Approximate values from a learned model for known or invented materials (not calculations).

Nb3NiPd6Rh (No. 160) by ML-r²SCAN → phonon-limited resistivity at 300 K 53 μΩ cm
BaTi8Sn7O24 (No. 146) by ML-HSE → estimated band gap 2.5 eV
MgAu2O4 (No. 70) by ML-HSE → estimated band gap 2.8 eV
Mg2SiSe4 (No. 62), phosphorus dopant on a silicon site (PSi) by ML-r2SCAN with HSE06 band edges (remark: further charges may be stable) → transition level above valence band (0/-1) 2.0 eV
interface between Cd(0001) and OsO2(110) (rutile type) by ML-r2SCAN+rVV10 (remark: this method failed a lab check) → work of separation 1.5 J/m²
GeSn3Te4 (No. 160) by ML-r2SCAN+rVV10 → shear modulus 24 GPa
RbAs3O6 (No. 15) by ML-HSE → estimated band gap 5.0 eV
Ti3InAs2Se2O6 (No. 1) by ML-HSE → estimated band gap 0.3 eV
amorphous Ta49Nb42Zr9 oxide by ML-r²SCAN (remark: a learned potential made the glass) → static dielectric constant 21
a-HfSiO4–AuCr interface, with 2 O/nm² at the interface by ML-r²SCAN (remark: a learned potential made the glass) → unrelaxed work of separation 1.2 J/m²
1L-BiOBr on a NbN(100) electrode by ML-r2SCAN+rVV10 → unrelaxed work of separation 0.7 J/m²
Y3Ag4Zn4 (No. 71), (010) slab by ML-r²SCAN → work function 3.8 eV
CaZr18Nb4O9 (I-4m2) by ML-r²SCAN → formation energy -1.6 eV per atom
Sr2V2NCl3O4 (No. 2) by an ML model of an optimally tuned hybrid with spin-orbit coupling → estimated band gap 4.4 eV
Mo (No. 229), single germanium impurity atom by ML-r²SCAN → heat of solution from its element 0.0 eV
Al0.6875Ga0.3125P0.625Sb0.375/ZnxCd1−xS (x = 0.375) grown on GaAs0.125P0.875(001) by ML-HSE06 with spin–orbit coupling (remark: this method failed a lab check) → hole barrier from the first layer into the second 1.7 eV
CuBe2AlS4 (I-4), (112) surface by an ML model of the study of adsorption in HSE06+D4 (starting from r2SCAN+rVV10's structures) → adsorption energy of O by HSE06+D4 0.9 eV
RuRh3Ti4 (No. 229) by ML-r2SCAN+rVV10 → formation energy -0.8 eV per atom
ZrS(001) (P4/nmm) on top of SrTe(100) (Fm-3m) by ML-r2SCAN+rVV10 with HSE06 band edges (remark: this method failed a lab check) → electron barrier 0.8 eV
Ba2TiO4 (No. 42) by ML-r²SCAN → static dielectric constant 35
melt-quenched amorphous Al18.6Y12.5Zr12.1O28.4N28.4 by ML-r2SCAN+rVV10 (remark: a learned potential made the glass) → Young's modulus 139 GPa
amorphous Si86Ba9Zr5 oxynitride with 20% N by ML-r2SCAN+rVV10 (remark: a learned potential made the glass) → formation energy -2.6 eV/atom
crystalline W3Ti on amorphous SiO2 by ML-r²SCAN (remark: a learned potential made the glass; this method failed a lab check) → effective work function 4.2 eV
YBi2I3 (No. 157), (11-22) slab, from the bulk band edges by ML-HSE → ionization energy 5.1 eV
Na3ErBr6 (P21/c) by ML-r2SCAN+rVV10 → electron effective mass 4 electron masses
Li(110) (Im-3m)/YOF(0001) (R-3m) interface by ML-r2SCAN+rVV10 (remark: this method failed a lab check) → work of separation 0.4 J/m²
Ga2Al2As2O9 (No. 55), silicon dopant on a gallium site (SiGa) by ML-HSE (remark: further charges may be stable) → transition level above valence band (+1/0) 3.6 eV
Zr-doped Ti at 650 K by ML-r²SCAN → free energy of segregation to grain boundaries -0.2 eV
Eu3PdCl3 (I4132) by ML-r2SCAN+rVV10 → formation energy -2.0 eV per atom
LaScTe3 (No. 62) by ML-HSE → formation energy -1.7 eV per atom
a-Nb0.8Zr0.2O2.4/4H-SiC by ML-r2SCAN with hybrid band edges (remark: a learned potential made the glass; this method failed a lab check) → electron barrier -0.2 eV